ML-r2SCAN+rVV10 with HSE06 band edges predicts that CuAu(101)/TiO2-terminated SrTiO₃(001) (cubic perovskite type) has an n-SBH of 0.4 eV.

ML-r2SCAN+rVV10 gives Cu and Hg on each other's sites in Cu2HgSnTe4 (I-42m) (charge: 0) a close anti-site pair energy of 0.2 eV.

ML-r2SCAN with HSE06 band edges predicts that HfRu on SiGe(110) (remark: this method failed a lab check) has an n-SBH of 0.6 eV.

ML-r2SCAN with HSE06 band edges predicts that a carbon substitutional on arsenic in BeSnAs₂ (beryllium tin arsenide) (No. 122) (growth conditions giving the lowest defect formation energy) (remark: further charges may be stable) has an energy of defect formation with the Fermi level at the gap centre of 2.1 eV.

ML-r²SCAN gives a (1 0 0) slab of La₄Bi₂Te (lanthanum bismuth telluride) (No. 122) a surface energy of 0.7 J/m².

ML-r²SCAN gives a (101̄0) slab of Cr₂Ir₃Si (chromium iridium silicide) (No. 194) a WF of 4.8 eV.

ML-r2SCAN+rVV10 predicts that amorphous Ti-La-Nb-O (cation ratio Ti:La:Nb = 57:26:17) (remark: a learned potential made the glass) has a density of 4.8 g cm⁻³.

ML-r2SCAN+D3 gives amorphous gallium-arsenic-antimony-selenium (12 at.% Ga, 19 at.% As, 18 at.% Sb and 51 at.% Se) (remark: a learned potential made the glass) a formation energy per atom (ΔEf) of -0.2 eV atom⁻¹.